Learned estimates of DFT results for possibly hypothetical materials (not first-principles results)

When amorphous Ge22Si8Te70 is calculated with ML-r2SCAN+D3 (remark: a learned potential made the glass), the ΔEf is 0.06 eV atom⁻¹.

When amorphous SiSrOxNy (Si:Sr = 96:4, O:N = 87:13) is calculated with ML-DFT-r2SCAN (remark: a learned potential made the glass), the ΔEf is -2.63 eV atom⁻¹.